crystal; space group; method; result
Ti₂InN (101̄0) (P6₃/mmc) covered by BaNbO₃ (111) (Pm3̄m); -; ML-r2SCAN+rVV10; ΔΦ (BaNbO₃ relative to Ti₂InN) 0.25 eV
Sc₆SbGe₂S₃; #12; ML-r2SCAN+rVV10; theoretical density 4.36 g cm⁻³